# Properties predicted by machine learning for known or invented materials (not simulated directly)

We ran ML-r2SCAN+rVV10 on GaIn₂YS₆ [C2/c] and found that its splitting of the top two valence bands is 0.129 eV.